Machine-learning estimates for known or invented materials (not calculations)

ML-r²SCAN+rVV10 with HSE06 band edges run on Sr6N2AsP (P21/c, monoclinic), substitutional C impurity at the As site, optimal growth conditions for forming the defect (remark: further charges may be stable) finished: formation energy at the VBM for charge state 0 = 2.97 eV